compound, space group, theory, reciprocal dispersive power
orthorhombic Rb2Na5Y7O14, #40, ML-r2SCAN shifted to the HSE06 gap, 40